At ambient conditions the ML-estimated κ_L of YbZn2Sn2 is 3.12 W/(m K).
At ambient conditions the ML-estimated room-temperature resistivity of Rh6Sn5 is 145 μΩ·cm.
At ambient conditions the ML-estimated band gap of Sm0.1Nd1.9TiO5 is 3.79 electron volts.
At ambient conditions the ML-estimated Debye temperature of LuOs3B1.98Si0.02 is 321 K.
At ambient conditions the ML-estimated total thermal conductivity of TbHoO3 is 3.00 W/(m K).
At ambient conditions the ML-estimated bulk modulus of TbCo2P2 is 118 GPa.
At ambient conditions the ML-estimated band gap of Cu2ZnSnS2.75Se1.25 [I-4, No. 82] is 1.28 electron volts.
At ambient conditions the ML-estimated total thermal conductivity of KGdW1.9Mo0.1O8 is 4.89 W/(m K).